formula; functional; remark; density [g/cm³]
glassy RuInGeTe (atomic ratio Ru:In:Ge:Te = 37:20:20:23); ML-r2SCAN+rVV10; a learned potential made the glass; 7.55
glassy SrGeAsSe (atomic ratio Sr:Ge:As:Se = 33:16:35:16); ML-r2SCAN+rVV10; a learned potential made the glass; 4.65
amorphous Ti38Hf33Mo29 oxide; ML-r2SCAN+rVV10; a learned potential made the glass; 6.03
glassy Si–B–O–N (27.5 at.% Si, 7.8 at.% B, 60.8 at.% O and 3.9 at.% N); ML-r2SCAN+rVV10; a learned potential made the glass; 2.16